Surrogate-model predictions

{"formula": "P42/mnm MnO2(110) on Fm-3m KCl(110)", "xc": "ML-predicted r²SCAN+rVV10", "work of separation W_sep [J m-2]": 0.63}